Estimated by a model fitted to DFT

{"compound": "monoclinic HfO2", "space_group": "#14", "system": "(V_O–Co_i) defect complex", "method": "estimated hybrid DFT (HSE06)", "remark": "shallow levels aren't counted", "(4+/5+) level relative to the valence band maximum [eV]": 0.88}